Machine-learning estimates for possibly hypothetical materials (not simulated directly):

triclinic Sr₅Y₄Se₅S₆ (P-1) by ML-r2SCAN -> ion-clamped dielectric constant (r²SCAN) 5.15